Machine-learning estimates, not calculations

At the ML-predicted r2SCAN meta-GGA level, interstitial Ta diffusion in bulk 2H-tungsten disulfide (P6_3/mmc, no. 194) (q=+3) shows a migration barrier of 1.53 eV.

At the ML-predicted r2SCAN meta-GGA level, Cr migration by the interstitial mechanism in In2O3 (Ia-3) (bixbyite, charge +2) shows a migration barrier of 1.02 eV.

At the ML-predicted HSE06 hybrid DFT level, Se on P's site next to interstitial Cu in zinc-blende InP (F-43m) shows a binding energy (positive = bound) for Se_P^{•} + Cu_i^{•} + 2 e⁻ ⇌ (Se_P–Cu_i)^{×} of -0.37 eV.

At the surrogate HSE06 hybrid DFT level, the (Mn_i + H_i) complex in beta-silicon nitride shows a binding energy (positive = bound) for neutral defects of 2.38 eV.